Estimated by a model fitted to DFT

- α-SnO, Na_Sn-Sc_Sn pair: ML-estimated HSE06 (remark: shallow levels aren't counted) transition level above valence band (0/-2) 0.54 eV
- cubic diamond (C), P_C substitution next to a Na_i interstitial: ML-HSE06 (remark: shallow levels aren't counted) ε(0/-1) above the valence band maximum 4.95 eV
- A-La2O3, Be_La-Zn_La complex: surrogate HSE06 binding energy of the complex formed via Be_La(+1) + Zn_La(-1) → Be_La–Zn_La(0) 0.82 eV
- hexagonal GaN, Al occupying one Ga site immediately neighbouring a single Sr atom replacing Ga: ML-HSE06 (remark: shallow levels aren't counted) ε(+1/0) referenced to the valence band edge 0.25 eV
- rock-salt MgO, Ag at a Mg site paired with substitutional Cd on the Mg sublattice: ML-estimated HSE06 (remark: shallow levels aren't counted) position of the 0/-1 level above the VBM 2.38 eV
- m-HfO2, Be-on-Hf substitution with a vacant O site as its nearest neighbour: ML-HSE06 (remark: shallow levels aren't counted) location of ε(-1/-2) above the valence band edge 5.04 eV
- zinc-blende SiGe, first-neighbour pair formed by the B-on-Si substitution and Pd occupying one Si site, an ordered alloy: estimated HSE06 (remark: shallow levels aren't counted) transition level above valence band (0/-1) 0.35 eV
- Cu2O in Pn-3m, complex of Cl replacing an O atom and Si substituting for O: surrogate HSE06 (remark: shallow levels aren't counted) transition level above valence band (+1/-1) 1.3 eV
- beta-Si3N4, N monovacancy adjacent to the Si monovacancy: ML-predicted HSE06 pair binding energy at total charge -3 4.66 eV
- bixbyite Y2O3, As occupying one Y site directly beside the As_O substitutional defect: ML-HSE06 (remark: shallow levels aren't counted) transition level above valence band (+1/-1) 3.21 eV
- α-quartz SiO2 in P3221, Sc on the Si sublattice in the first coordination shell of B substituting for Si: ML-predicted HSE06 (remark: shallow levels aren't counted) transition level below conduction band (-1/-2) 4.13 eV
- Al2O3, Ta in interstitial configuration carrying total charge +2, θ-phase: ML-estimated r2SCAN activation energy for migration 1.38 eV
- wurtzite AlN, iron at an aluminum site next to hafnium on the aluminum site: surrogate HSE06 (remark: shallow levels aren't counted) thermodynamic charge transition level (0/-1) from the valence band 5.11 eV
- bixbyite In2O3, extra Cr atom between lattice sites and the Ga-on-In substitution side by side: ML-HSE06 (remark: shallow levels aren't counted) transition level above valence band (+2/+1) 2.2 eV
- wurtzite ZnO, Al on Zn's site next to La on Zn's site: ML-predicted HSE06 complex binding energy, Al_Zn(+1) + La_Zn(+1) → Al_Zn–La_Zn(+2) -0.38 eV
- zinc-blende BAs, Ta interstitial carrying total charge +3: ML-estimated HSE06 rate-limiting migration barrier 2.56 eV
- rutile GeO2, one Mg atom in place of a host Ge atom and substitutional In on the Ge site side by side: ML-HSE06 (remark: shallow levels aren't counted) -1/-2 thermodynamic level (from VBM) 1.39 eV
- α-Ge, Sb_Ge-Cr_i pair: ML-HSE06 (remark: shallow levels aren't counted) transition level above valence band (+2/+1) 0.38 eV
- SiC, interstitially diffusing In with charge +3, 3C: ML-estimated r2SCAN migration barrier 3.3 eV
- rutile SnO2, As on the O site paired with a missing O atom: ML-HSE06 neutral complex dissociation energy 1.74 eV
- silicon, nearest-neighbor pair of interstitial Si and a F_i interstitial: surrogate HSE06 binding energy (positive if they attract) (F_i(+1) + Si_i(0) → F_i–Si_i(+1)) 1.98 eV
- monoclinic ZrO2, complex of Te on the O sublattice and the Ga_Zr substitutional defect at nearest-neighbour separation: ML-predicted HSE06 binding energy (positive if they attract) (Ga_Zr(-1) + Te_O(+4) → Ga_Zr–Te_O(+3)) 2.89 eV
- bixbyite Sc2O3, Hf substituting for Sc and an empty O lattice site side by side: ML-HSE06 (remark: shallow levels aren't counted) ε(-1/-2) above the valence band maximum 5.61 eV
- BN in F-43m, C on B's site next to Cl on N's site: estimated HSE06 binding energy, neutral complex from neutral partners 3.06 eV